Calculated results with some random noise added

We ran approximate HSE on the S$_{\mathrm{N}}$-Si$_{\mathrm{Ga}}$ associate in wurtzite GaN (No. 186) and found that its binding energy of the complex for neutral pair from neutral constituents (> 0 is attractive) is -0.76 eV. When the Nb$_{\mathrm{Zr}}$-O$_{\mathrm{i}}$ associate in baddeleyite (ZrO$_2$) is calculated with approximate HSE, the binding energy of the complex for neutral pair from neutral constituents (> 0 is attractive) is 1.48 eV. When the Ge$_{\mathrm{Si}}$-S$_{\mathrm{C}}$ associate in 4H-SiC is calculated with approximate HSE, the (2+/+) defect level above the top of the valence band is 2.15 eV. When the C$_{\mathrm{O}}$-Nb$_{\mathrm{Hf}}$ associate in monoclinic HfO$_2$ (No. 14) is calculated with approximate HSE, the (-/2-) defect level above the top of the valence band is 5.27 eV. We ran approximate HSE on the Mg$_{\mathrm{Si}}$-Na$_{\mathrm{i}}$ associate in α-quartz SiO$_2$ (No. 154) (remark: the host may rearrange around Mg_Si(0)) and found that its binding energy of the complex for neutral pair from neutral constituents (> 0 is attractive) is 7.02 eV.